ZrMgCuSn (Pmmm) by ML-r²SCAN => interband imaginary permittivity ε″ at 2 eV 16.3
Tb₂Fe₇Mo₂₁S₃₁ (P1̄) by ML-r2SCAN+rVV10 => interband imaginary permittivity ε″ at 2 eV 12.1
Cu₃Ni₂Ir₂Au (Pmm2) by ML-r²SCAN => interband imaginary permittivity ε″ at 2 eV 24.5
AgCu₃MnO₄ (Cmm2) by ML-r²SCAN => interband imaginary permittivity ε″ at 2 eV 3.40
Ba₂MgPt₄Si₃ (P4̄m2) by ML-r²SCAN => interband imaginary permittivity ε″ at 2 eV 11.6
CaNiGe (P6₃/mmc) by ML-r²SCAN => interband imaginary permittivity ε″ at 2 eV 10.1
LaRu₂Sn₂ (I4/mmm) by ML-r²SCAN => interband imaginary permittivity ε″ at 2 eV 15.5
BaSiPt₂Zn (I4̄m2) by ML-r²SCAN => interband imaginary permittivity ε″ at 2 eV 12.4
LaScPtAg (Amm2) by ML-r²SCAN => interband imaginary permittivity ε″ at 2 eV 11.6
NaSrBiScO6 (F-43m) by ML-r²SCAN => interband imaginary permittivity ε″ at 2 eV 0.225
La₄Ge₁₂PdRh (P2₁/m) by ML-r²SCAN => interband imaginary permittivity ε″ at 2 eV 21.6
RbAg₄In₈ (I4/mmm) by ML-r²SCAN => interband imaginary permittivity ε″ at 2 eV 21.1